Surrogate-model predictions

fcc Pt(100) grown on tetragonal MnIr(112) by surrogate r2SCAN+rVV10 → work per unit area to separate the interface into two free surfaces 4.82 J m⁻²
cubic LaTe(100) grown on CsCl-type PrCd(110) by surrogate r2SCAN+rVV10 → work per unit area to separate the interface into two free surfaces 1.12 J m⁻²
bcc V(110) grown on tetragonal Bi2O2Se(112) by surrogate r2SCAN+rVV10 (remark: this method failed a lab check: work of separation) → work per unit area to separate the interface into two free surfaces 4.04 J m⁻²
β-TeO3(10-11) grown on orthorhombic AlGaN2(010) [wurtzite (10-10)] by surrogate r2SCAN+rVV10 → work per unit area to separate the interface into two free surfaces 1.91 J m⁻²
cubic PbS(111) grown on α-GaGeTe(0001) by surrogate r2SCAN+rVV10 → work per unit area to separate the interface into two free surfaces 0.27 J m⁻²
rhombohedral NiS(02-21) grown on hexagonal MoSe2(0001) by surrogate r2SCAN+rVV10 (remark: this method failed a lab check: work of separation) → work per unit area to separate the interface into two free surfaces 0.35 J m⁻²
orthorhombic KNbO3(010) grown on spinel ZnCr2O4(100) by surrogate r2SCAN+rVV10 → work per unit area to separate the interface into two free surfaces 1.67 J m⁻²
tetragonal Ta5Si3(211) grown on hexagonal Ti(10-10) by surrogate r2SCAN+rVV10 → work per unit area to separate the interface into two free surfaces 4.54 J m⁻²